Estimates, from a fitted model

For each compound: ML-estimated stiffness coefficient C33 [gigapascals]; ML-estimated atomic volume [Å³]; ML-estimated bulk modulus B [GPa]; ML-estimated formation enthalpy [eV per atom]
BaH2S2 | 35.0 21.5 21.1 -1.14
V0.94Ge0.06 | 265 13.67 172 -0.12
trigonal Ca0.7Cd0.3H2S2 (space group No. 164) | 39.5 17.09 26.5 -0.86
In0.06P0.94 (space group R-3m) | 56 21.1 32.5 -0.05
La1.67Sr0.33CuO4 | 252 13.32 132 -2.85
NbNdS4 | 132 21.9 79 -1.60
tetragonal Ni2HoSi2C (space group No. 139) | 260 13.35 154 -0.62
Ca2K2P6C6S6O3 | 33.2 22.7 17.8 -0.66
NbYb2 | 77 28.1 45.5 0.03
NiIF | 31.7 20.1 28.5 -1.21
Ni2MnF8 | 126 11.47 53 -2.33
SiHg2O4 | 131 13.71 87 -1.60
Tl3Na | 47.3 27.4 28.0 -0.13
GdCu2B2Lu | 173 14.93 110 -0.40
rhombohedral CrNa3S3 (space group No. 160) | 69 21.4 31.5 -1.17
Fe2GdSiGe | 193 16.01 109 -0.57